Within ML-r2SCAN+rVV10, Nb₂PdO₆ [C2, No. 5] is found to have an elastic stiffness constant C44 of 57 GPa.
Within ML-r2SCAN, NiCoNb₂ [P4/mmm, No. 123] is found to have a first (lowest) plasmon energy of 16 eV.
Within ML-r2SCAN, Pd₂CaSi₂ [I4/mmm, No. 139] is found to have a specific heat c_v at 298 K of 0.37 J/g·K.
BaSiCl6 [R-3m] was studied in ML-r2SCAN, where its ab-plane hole mass equals 1.2 m_0.
Within ML-r2SCAN, Sr₅As₄Al [P4/mmm, No. 123] is found to have an elastic stiffness constant C66 of 31 GPa.
Rh₃KO₆ [C2/m, No. 12] was studied in ML-r2SCAN, where its cohesive energy equals 4.5 eV atom⁻¹.
Au₄Pd₆AgCuZn₆ [Pm, No. 6] was studied in ML-r2SCAN, where its average sound velocity equals 2.1 km/s.
Within ML-r2SCAN, LaScAu [P-6m2] is found to have a heat of formation with spin-orbit effects included of -0.6 eV atom⁻¹.